Surrogate-model predictions

1. polar orthorhombic HfO2, Si on the O site beside N on the O site: ML-predicted HSE06 (remark: shallow levels aren't counted) transition level above valence band (+5/+3) 2.47 eV
2. 4H-SiC, complex formed by substitutional gallium on the silicon site and substitutional vanadium on the silicon site: estimated HSE06 hybrid DFT binding energy (positive if they attract) (Fermi level at the conduction band's bottom) -0.48 eV
3. theta-Al2O3, phosphorus at an oxygen site paired with a vacant oxygen site: ML-predicted HSE06 binding energy (positive if they attract) (P_O(-1) + v_O(0) → P_O–v_O(-1)) 0.48 eV
4. silicon, Bi on Si's site next to interstitial Cu: ML-estimated HSE06 (remark: shallow levels aren't counted) +1/0 charge-state transition energy above the VBM 0.81 eV